Surrogate-model predictions

CuAu(101) deposited on silica(001) (α-cristobalite structure) by estimated r²SCAN+rVV10 (remark: this method failed a lab check: a work of adhesion's change between two substrates) -> work of separation 1.35 J m⁻²
WC-type zirconium monotelluride (10-11)/tetragonal CdZnTe2(112) [zincblende (110)] stack by estimated r²SCAN+rVV10 (remark: this method failed a lab check: work of separation) -> work of separation 1.32 J m⁻²
Pbcn W2C(101) on Pmn21 Cu3AsS4(010) by estimated r²SCAN+rVV10 (remark: this method failed a lab check: work of separation) -> work of separation 3.35 J m⁻²
P-6m2 MoC(10-10) on P-3m1 SrMg2Sb2(0001) by estimated r²SCAN+rVV10 (remark: this method failed a lab check: work of separation) -> work of separation 1.4 J m⁻²
anti-ThCr2Si2-type Gd2BiO2(103)/rhombohedral Ca2AsI(0001) stack by estimated r²SCAN+rVV10 (remark: this method failed a lab check: work of separation) -> work of separation 0.33 J m⁻²
rutile-type ruthenium dioxide (110)/orthorhombic Ta5B6(010) stack by estimated r²SCAN+rVV10 -> work of separation 3.85 J m⁻²
titanium(0001) deposited on zirconium carbide (001) (rock salt structure) by estimated r²SCAN+rVV10 (remark: this method has passed no lab check, and failed one on pairs that react) -> work of separation 3.53 J m⁻²
orthorhombic Fe3Al2Si4(010)/body-centered cubic niobium(110) stack by estimated r²SCAN+rVV10 -> work of separation 3.81 J m⁻²
cubic iridium(100)/antifluorite dirhodium phosphide (111) stack by estimated r²SCAN+rVV10 -> work of separation 3.88 J m⁻²
antimony(0001) deposited on molybdenum trioxide (100) (molybdite structure) by estimated r²SCAN+rVV10 (remark: this method failed a lab check: a work of adhesion's change between two substrates) -> work of separation 0.42 J m⁻²
aluminum(111) deposited on iridium oxide (101) (rutile structure) by estimated r²SCAN+rVV10 (remark: this method has passed no lab check, and failed one on pairs that react) -> work of separation 4.22 J m⁻²
hexagonal magnesium telluride (11-20)/tetragonal barium molybdate (112) stack by estimated r²SCAN+rVV10 -> work of separation 0.65 J m⁻²
cubic potassium magnesium fluoride (110)/cubic barium stannate (110) stack by estimated r²SCAN+rVV10 -> work of separation 2.25 J m⁻²
trigonal nickel ditelluride (0001)/rhombohedral barium hexafluorostannate (11-20) stack by estimated r²SCAN+rVV10 (remark: this method failed a lab check: work of separation) -> work of separation 0.25 J m⁻²
cubic trivanadium silicide (110)/cubic SrPd2(111) stack by estimated r²SCAN+rVV10 -> work of separation 2.78 J m⁻²
I4/mmm Gd2BiO2(103) on I4/mmm Th2N2Te(101) by estimated r²SCAN+rVV10 (remark: this method failed a lab check: work of separation) -> work of separation 1.02 J m⁻²
body-centered cubic tungsten(100)/pyrite-type palladium diantimonide (110) stack by estimated r²SCAN+rVV10 -> work of separation 3.71 J m⁻²
hexagonal zirconium(10-11)/hexagonal Ti2AlC(0001) stack by estimated r²SCAN+rVV10 -> work of separation 3.75 J m⁻²
cubic TiRu(110)/orthorhombic dicalcium germanide (001) stack by estimated r²SCAN+rVV10 (remark: this method failed a lab check: work of separation) -> work of separation 2.04 J m⁻²
cubic Pd3Sn(110)/cubic trimolybdenum silicide (110) stack by estimated r²SCAN+rVV10 -> work of separation 4.55 J m⁻²
B2 LiTl(100)/γ-Ni(100) stack by estimated r²SCAN+rVV10 -> work of separation 2.7 J m⁻²
rutile-type iridium oxide (100)/tetragonal dimolybdenum nitride (001) stack by estimated r²SCAN+rVV10 -> work of separation 4.06 J m⁻²
cubic zinc gallate (100)/cubic gallium antimonide (100) stack by estimated r²SCAN+rVV10 -> work of separation 1.5 J m⁻²
cubic titanium carbide (100)/body-centered cubic sodium(100) stack by estimated r²SCAN+rVV10 -> work of separation 0.85 J m⁻²